These calculated values have been blurred a little, so none is exact

approximate hybrid DFT (HSE06) gives the fluorine-scandium pair (F_O–Sc_Hf) in ordered Hf0.5Zr0.5O2 [Pc, #7] (chemically ordered alloy) an acceptor ionization energy (−/0) of 5.95 eV.
approximate hybrid DFT (HSE06) gives the titanium-hydrogen pair (Ti_Al–H_i) in alpha-Al2O3 a double donor level (+/2+) above Ev of 3.79 eV.
approximate hybrid DFT (HSE06) predicts that the lanthanum-zirconium pair (La_Hf–Zr_Hf) in monoclinic HfO2 [P2_1/c, #14] has a donor level (0/+) above Ev of 1.04 eV.
approximate hybrid DFT (HSE06) predicts that the arsenic-phosphorus pair (As_Si–P_C) in 4H-SiC [P6_3mc, #186] (remark: As_Si–P_C(+2) can rearrange into a lower defect; As_Si–P_C(0) can rearrange into a lower defect) has a transition level (0/2+) above Ev of 2.58 eV.